Estimates for ideal, clean interfaces

| Crystal | Method | Work of separation W<sub>sep</sub> [J/m^2] |
|---|---|---|
| PtCoO<sub>2</sub> (11-20) covered by Sr (10-11) | ML-estimated r²SCAN+rVV10 | 2.7 |
| P42/mnm FeGa3(101) on R-3m Bi2Se3(0001) | ML-estimated r²SCAN+rVV10 | 0.9 |